rhombohedral As(0001) contact on orthorhombic BaI2(001); ML-r2SCAN+rVV10 with HSE06 band edges (remark: this method failed a lab check); n-type barrier height: 2.42 eV
InCdSbTe [R3m], (01-15)-oriented surface; ML-r²SCAN; ionisation energy: 5.04 eV
glassy Mg0.74Si0.26O1.26; ML-r2SCAN+rVV10 (remark: a learned potential made the glass); mass density: 2.90 g/cc
Al2SrGeO6 [Pca21]; ML-r2SCAN, without spin-orbit coupling, over all directions; electron band mass: 0.45 m0
LaVO4 (lanthanum orthovanadate) [I41/amd]; ML-GW (G₀W₀@r2SCAN); predicted band gap: 5.37 eV
interface of CaTiO3 with BaTiO3, coherently strained to (001)-oriented CaSnO3; an ML model of a dielectric-dependent hybrid + spin-orbit coupling (remark: this method failed a lab check); valence-band offset (CaTiO3 minus BaTiO3): -0.23 eV
glassy Si0.09Te0.68Se0.23; ML-r2SCAN+D3 (remark: a learned potential made the glass); formation energy E_f: 0.03 eV atom⁻¹
YMg2Sc3Ga3Ir4 [Fm-3m]; ML-r²SCAN; plasma frequency ωp: 2.82 eV
La2Sc2Ge2O [I4/mmm]; ML-r²SCAN; formation energy from the elements: -1.66 eV atom⁻¹
Ti3FeNaO8 [Cm], (010)-oriented surface, from the bulk band edges; ML-r2SCAN+rVV10; ionisation energy: 6.70 eV
rhombohedral AlF3(10-14)/orthorhombic Rb2S5(001) heterojunction; ML-r2SCAN+rVV10 with HSE06 band edges; valence-band offset (AlF3 minus Rb2S5): -6.31 eV
Ba2PCl [R-3m], (0001)-oriented surface; ML-r²SCAN; ionisation energy: 3.98 eV
LaTi2O10P2 [Fdd2], migration of the La vacancy, ion charge: 2, path: the easiest; ML-r2SCAN+U on a learned potential's paths; migration energy: 3.40 eV
Al2Pd5 [P4/mmm], (113)-oriented surface; ML-RPBE; nitrogen adsorption energy calculated with the RPBE functional: 0.75 eV
glassy La0.67Hf0.29Zr0.04O1.67; ML-r²SCAN (remark: a learned potential made the glass); zero-frequency dielectric constant: 24.2
I4/mmm Dy2O2Te(103) on I4/mmm Rb2CaH4(001); ML-r2SCAN+rVV10 with HSE06 band edges (remark: 4f levels left out); valence-band offset (Dy2O2Te minus Rb2CaH4): 2.38 eV
VIrTe4 bilayer; ML-r2SCAN+rVV10 (remark: this method failed a lab check); work of adhesion (Wad): 0.413 J/m2
Cu6La2Sr2Ra2O13 [Fmm2]; ML-r²SCAN; electron band mass: 0.99 m0
amorphous SiO2/HfO2 stack with an oxide layer whose cations are 50% radium and 50% thorium; ML-r²SCAN (remark: a learned potential made the glass; this method failed a lab check; the HfO2 is largely crystalline); Vth change: -0.789 V
PdSe2 monolayer/Td-WTe2 interface; ML-r2SCAN+rVV10 with HSE06 band edges (remark: this method failed a lab check); n-type barrier height: 1.09 eV
YPb3 on AlGaN2(10-10); ML-r²SCAN; interfacial energy γ: 0.41 J/m2
BiAg2Na4P [Amm2], (013)-oriented surface; an ML model of the study of adsorption in HSE06 (starting from r2SCAN+rVV10's structures); DFT-HSE06 adsorption energy of atomic sulfur: -0.88 eV
a-Hf0.9Si0.1O2/MoS2 monolayer; ML-r2SCAN with hybrid band edges (remark: a learned potential made the glass; this method failed a lab check); conduction band discontinuity (Hf0.9Si0.1O2 relative to MoS2): 2.35 eV
K7Cs7Si16Ge [C2/c]; ML-r2SCAN+rVV10; hole effective mass mp*: 3.3 m0